Formula	Space group	Theory	Remark	Result
C16H13BrO2S	P-1	ML-r²SCAN+rVV10	-	hole effective mass 8.6 m_0
KInCu₃Te₆Br₆	P2₁/c, No. 14	ML-HSE06	-	predicted band gap 1.39 eV
largely disordered Cr3Ir on amorphous SiO2	-	ML-r2SCAN	a learned potential made the glass	unrelaxed interfacial separation energy per unit area 1.85 J/m^2
Te₃₉As₂₄Si₇Se₃₀ glass	-	ML-r²SCAN+rVV10	a learned potential made the glass	formation energy per atom -0.01 eV atom⁻¹